Estimated by a model fitted to DFT

2H-WSe2 (P63/mmc), Nb–Sc defect pair (Nb_{W}–Sc_{W}) by ML-estimated DFT-HSE06 (remark: shallow levels aren't counted) → (-/2-) charge transition level above the VBM 0.78 eV
cubic Sc2O3, Be–Sb defect pair (Be_{Sc}–Sb_{Sc}) by ML-DFT-HSE06 → binding energy Eb (positive = bound) for (Be_{Sc}-Sb_{Sc})^{3-} from Be_{Sc}^{-} + Sb_{Sc}^{2-} 0.16 eV